An oxygen interstitial in GaPO4 (Cmcm) (in the growth that favours it most) was studied in ML-r2SCAN with HSE06 band edges (remark: further charges may be stable), where its defect formation energy E^f for a mid-gap Fermi level equals 4.04 eV.
Nb3Mn4Al (P4/mmm) was studied in ML-DFT (r2SCAN), where its intraband plasma frequency equals 3.38 eV.
Co6Ni5Zn (R-3) was studied in ML-DFT (r2SCAN), where its predicted band gap equals 0.00 eV.
Within ML-DFT (r2SCAN), LiTcF5 (C2/c) is found to have a hole effective mass of 11.0 m0.
Li3InH6 (P21/c) was studied in ML-hybrid DFT (HSE06), where its predicted band gap equals 3.65 eV.
amorphous Ge13Te49S38 was studied in ML-r2SCAN+rVV10 (remark: a learned potential made the glass), where its Young's modulus equals 17.6 GPa.
monolayer BiOBr on TaN(110) was studied in ML-r2SCAN+rVV10 with HSE06 band edges (remark: this method failed a lab check), where its Schottky barrier Φ_n equals -0.52 eV.
Within ML-r2SCAN+rVV10 with HSE06 band edges, a molybdenum-on-tellurium substitution in Zn4TeSe3 (P-43m) (in the growth that favours it most) (remark: further charges may be stable) is found to have a defect formation energy E^f for a mid-gap Fermi level of 3.08 eV.